These calculated values have been blurred a little, so none is exact.

Entry for Sc_Hf–Sn_Hf in monoclinic HfO2 (P2_1/c): approximate r2SCAN meta-GGA minimum energy found with respect to the nearest pair for charge -1 and defect–defect distance 4.54 Å = about 0.08 eV.
The value we adopt for the approximate HSE06 hybrid DFT ΔE_seg (Si0.5Ge0.5 bulk → interface) of Al replacing Ge or Si at the interface between Si0.5Ge0.5 and the Si(110) substrate (1.19×10¹⁴/cm²) (remark: the alloy is an ordered stand-in) is about 0.1 eV.
When C on N's site next to Zn on Ga's site in wurtzite GaN (P63mc) is treated with approximate HSE06 hybrid DFT, the association energy for neutral pair from neutral constituents (isolated defects minus complex) is 1.1 eV.
[approximate HSE06 hybrid DFT] The association energy for neutral pair from neutral constituents (isolated defects minus complex) for N_O–N_O in beta-Ga2O3 is 2.31 eV.
Method: approximate HSE06 hybrid DFT; property: energy barrier for three-dimensional migration; structure: Ga_i diffusion in zinc-blende AlAs (F-43m, q=+1); value: 1.88 eV.
Q: What is the approximate r2SCAN (Ansatz, relaxing) segregation energy per point defect for a Σ7 twist (111) grain boundary in Rh with H in hole 1 and S in hole 3 and H for its roomy atom and P for its tight atom? A: -0.64 eV.
Applied to K_i diffusion in ordered zinc-blende In0.5Ga0.5As (P-4m2, q=+1), approximate r2SCAN meta-GGA gives the upper bound on the migration barrier in the (0 0 1) plane as about 0.93 eV.
For the metastable trap depth Ec − Et (+/2+) for O_N–Sn_Ga in wurtzite GaN, the approximate HSE06 hybrid DFT value is 0.5 eV.
For zinc in copper at 650 K, the E_seg,min at the approximate r2SCAN meta-GGA level of theory is about -0.1 eV.
The approximate PBE0 number for the trap level Et − Ev (2-/-) of Sr_Hf–V_O in monoclinic HfO2 is about 5.1 eV.
